ML estimates for possibly hypothetical materials:

Sr2MgUSe6 in P21/c
functional: ML-r²SCAN
elastic tensor component C12: 35 GPa

BaNiO3 in R-3c
functional: ML-r2SCAN+U
elastic tensor component C12: 67 GPa

ScPdPtAl2 in P4/nmm
functional: ML-r²SCAN
elastic tensor component C12: 121 GPa

C14H18CoN12O8 in P-1
functional: ML-r2SCAN+rVV10
elastic tensor component C12: 15 GPa

GeSeS in P21
functional: ML-r2SCAN+rVV10
elastic tensor component C12: 9 GPa

CuGaF5 in C2221
functional: ML-r²SCAN
elastic tensor component C12: 42 GPa

FeV2O3(PO4)(P2O7) in Cc
functional: ML-r2SCAN+U and HSE06
elastic tensor component C12: 54 GPa

Ru5RhGa4 in P4/mmm
functional: ML-r²SCAN
elastic tensor component C12: 189 GPa

BaSn2Al2 in I4/mmm
functional: ML-r²SCAN
elastic tensor component C12: 41 GPa

MgNi3PdGa in P2/m
functional: ML-r²SCAN
elastic tensor component C12: 123 GPa

Li2Ge5Te6IrPd14Au2 in Cm
functional: ML-r²SCAN
elastic tensor component C12: 75 GPa

HfZrNi2Cu2Sn2 in P-4m2
functional: ML-r²SCAN
elastic tensor component C12: 89 GPa

YIn2CrSe6 in R3
functional: ML-r²SCAN
elastic tensor component C12: 55 GPa

TiNi2 in Immm
functional: ML-r²SCAN
elastic tensor component C12: 184 GPa

Sc4SnS3 in P2/c
functional: ML-r²SCAN
elastic tensor component C12: 46 GPa

Y6Mg5Zn in Cmmm
functional: ML-r²SCAN
elastic tensor component C12: 3 GPa